{"compound": "α-Al(100) on top of tetragonal InGaAs₂(100) [zincblende (110)]", "method": "ML-r2SCAN+rVV10 with HSE06 band edges", "remark": "this method failed a lab check", "n-type barrier height [eV]": -0.05}
{"compound": "Cs3Ta6NbGe3O26", "space_group": "Pmc21", "method": "ML-r²SCAN", "remark": "without LO-TO splitting", "highest phonon wavenumber at q = 0 (without LO–TO splitting) [cm^-1]": 1015}
{"compound": "Bi₃PdSr₂", "space_group": "Pmm2, #25", "system": "Sr–Pd antisite pair, charge: 0", "method": "ML-r²SCAN", "E_f (close antisite pair) [eV]": 2.21}
{"compound": "GdCsF₄", "space_group": "Pmma, #51", "method": "ML-r²SCAN", "predicted E_gap [eV]": 6.00}
{"compound": "tin niobate(110) surface", "space_group": "Pmm2, #25", "method": "ML-r2SCAN+rVV10", "surface formation energy [J m⁻²]": 0.86}
{"compound": "amorphous Ta64Ti24Bi12 oxide", "method": "ML-r2SCAN+rVV10", "remark": "a learned potential made the glass", "Young's modulus E [GPa]": 91}
{"compound": "orthorhombic Cu₃Ge(100) on top of cubic FeSi(100)", "method": "ML-r2SCAN+rVV10 with HSE06 band edges", "remark": "this method failed a lab check", "n-type barrier height [eV]": 0.76}
{"compound": "MoPSe₅", "space_group": "P-1, #2", "method": "ML-HSE06+D3", "predicted E_gap [eV]": 1.61}
{"compound": "Ga₂Pt₃Nb", "space_group": "C2/m, #12", "method": "ML-GGA-PBEsol", "predicted E_gap [eV]": 0.00}
{"compound": "cubic YSb(100) on top of rhombohedral Ga₂O₃(01-12)", "method": "ML-r2SCAN+rVV10 with HSE06 band edges", "remark": "this method failed a lab check", "n-type barrier height [eV]": 0.61}
{"compound": "ZnSrSiSe₄", "space_group": "Ama2, #40", "method": "ML-HSE", "predicted E_gap [eV]": 3.15}
{"compound": "Y2Ir3ZnGa4", "space_group": "P-4m2", "method": "ML-r²SCAN", "bare plasma frequency ωpl [eV]": 4.37}